# Estimates from a network trained on simulations for materials that may not exist (not first-principles results)

orthorhombic PdGe (011) on top of orthorhombic FeAl₃Si₂ (100), fit 3 / ML-r2SCAN+rVV10 (remark: this method failed a lab check) / interface separation energy 2.3 J m-2
Mg8Ga (space group I4/mmm) / ML-r²SCAN / free-carrier plasma frequency 6.9 eV